Tl10Mg3Br16 (I4/m) by ML-r2SCAN+rVV10 -> electron eff. mass (ab plane) 1.0 m0
B2 Ti1 (#191) by ML-r2SCAN+rVV10 -> crystallographic density D$_{x}$ 4.5 g/cm³
Ge1 I2 In2 (#166) by ML-r2SCAN+rVV10 -> estimated E$_{g}$ (direct) 0.5 eV
Al1 C2 Cr4 Ge1 (#187) by ML-DFT (r2SCAN) -> Fermi velocity v$_{F}$ (rms) 2.6 ×10⁵ m/s
Ge3 Mo4 Zr1 (#123) by ML-DFT (r2SCAN) -> absorption cross section per unit volume of a small sphere in water from 700 to 1350 nm 4.3 μm²/μm³
Ac1 Ir1 Mg1 O6 (#149) by ML-DFT (r2SCAN) -> optical dielectric constant (real part, 633 nm) 7
Sr2Rh4BiSb3 (Amm2) by ML-DFT (r2SCAN) -> ρλ along the worst axis 40 ×10⁻¹⁶ Ω m²
B14 Ni2 U3 Y3 (#6) by ML-DFT (r2SCAN) -> 450 nm reflectance 46 %
Cu1 Pb1 Pt6 (#123) by ML-DFT (r2SCAN) -> free-carrier plasma energy without interband screening 4.5 eV
Hf1 Mg9 Si2 Ta1 Zr2 (#38) by ML-DFT (r2SCAN) -> electrical resistivity times electron mean free path (ρ·λ) for transport along the best axis 19 ×10⁻¹⁶ Ω m²
Cu2 K8 O3 (#12) by ML-DFT (r2SCAN) -> E$_{g}$ (r2SCAN, no SOC) 0.7 eV
amorphous Si59Bi25Al16 oxide by ML-r2SCAN with HSE06's shift (remark: a learned potential made the glass; this method failed a lab check) -> n(633 nm) 1.73
Cd1 Hg2 Te4 Zn1 (#121) by ML-r2SCAN+rVV10 and r2SCAN -> maximum d$_{33}$ over all directions 2 pC/N
O8 Pb2 Ti3 (#12), Pd replacing Ti by ML-r2SCAN+rVV10, against HSE06's band edges -> depth of the deepest CTL from the closest band edge 0.9 eV
MgMnRu2 (P4/mmm) by ML-DFT (r2SCAN) -> bandwidth of hyperbolic dispersion 0.00 eV
B3 Bi1 C3 Lu2 Ni1 (#146) by ML-DFT (r2SCAN) -> ν 0.26
C$_{18}$H$_{10}$Cl$_{8}$CuF$_{4}$N$_{2}$S$_{2}$ (#2) by ML-r2SCAN+rVV10 shifted to the HSE06 gap -> refractive index n (λ = 589 nm) 1.8
Cu1 I7 In1 Np1 (#4) by ML-r2SCAN+SOC -> r2SCAN band gap with spin-orbit coupling 0.5 eV
Cu1 Mg7 O8 (#21) by ML-r2SCAN+U shifted to the HSE06 gap -> Δn(589 nm) 0.07
AsRuO4 (Cmmm) by ML-r2SCAN+U -> universal anisotropy index A^U 2.5
As1 Co6 Ge1 (#123) by ML-DFT (r2SCAN) -> sound velocity v$_{T}$ (shear mode) 3.0 km/s
Cs1 Cu1 Ga2 Ru1 (#119) by ML-DFT (r2SCAN) -> magnetic moment per atom 0.00 μ_B/atom
bcc potassium (110) on orthorhombic ditungsten carbide (010) by ML-r2SCAN+rVV10 -> contact potential difference Φ(K) − Φ(W$_{2}$C) -2.3 eV
CaNbO3 (C2/c) by ML-r2SCAN+U shifted to the HSE06 gap -> optical absorption edge at 1 μm⁻¹ (direct transitions only) 1.6 eV
Ag1 Al2 La2 (#65) by ML-DFT (r2SCAN) -> dip reflectivity R$_{dip}$ 53 %
Ni14VCo (P4/mmm) by ML-DFT (r2SCAN) -> E$_{coh}$ 4.7 eV per atom
amorphous Sb43Ga20Sn19Al18 oxide by ML-r2SCAN with HSE06's shift (remark: a learned potential made the glass; this method failed a lab check) -> n(633 nm) 1.98
B2 Sc3 (#12) by ML-DFT (r2SCAN) -> E$_{coh}$ 5.3 eV per atom
Ce4 O1 S6 (#186) by ML-DFT (r2SCAN) -> net magnetization 0.12 T
Cl6 Mn1 Nb1 Rb1 (#163) by ML-r2SCAN+U -> magnetic moment per atom 0.48 μ_B/atom
Al17 O18 (#2) by ML-r2SCAN+U -> estimated band gap volume deformation potential -0.1 eV
Ir2 La1 Si1 Zr1 (#119) by ML-DFT (r2SCAN) -> ε$_{2}$^inter(1 eV) 28